Crystal	Space group	System	Theory	Result
Mn3InC	Pm-3m	neutral C vacancy, C-rich	ML-r2SCAN	formation energy 0.8 eV
Y3ThSb4	Cmmm	-	ML-r2SCAN+rVV10	shear modulus 42 GPa